Estimated by a model fitted to DFT

- Si3N4 (space group P63/m), interstitially diffusing Pt in charge state +1, β-phase: ML-r2SCAN migration barrier 0.53 eV
- w-AlN, C on Al's site next to Ti on Al's site: ML-predicted HSE06 (remark: shallow levels aren't counted) transition level above valence band (-3/-4) 5.35 eV